Surrogate-model predictions

wurtzite GaN (P63mc), nearest-neighbor pair of an extra, interstitial Cu atom and Y substituting for Ga by ML-predicted HSE06 -> fixed-charge binding energy for Y_Ga(0) + Cu_i(+2) → Y_Ga–Cu_i(+2) 0.23 eV
wurtzite AlN (P63mc), N vacancy next to interstitial Be by estimated HSE06 (remark: shallow levels aren't counted) -> +1/0 ionization level above the VBM 3.98 eV
CaF2 (Fm-3m), nearest-neighbor pair of a V_F vacancy and a Ta_Ca substitution by estimated HSE06 -> energy gain upon Ta_Ca(+1) + v_F(0) → Ta_Ca–v_F(+1) 0.65 eV
β-Si3N4, vacancy of N next to interstitial K by ML-estimated HSE06 -> binding energy for E_F pinned at mid-gap 1.99 eV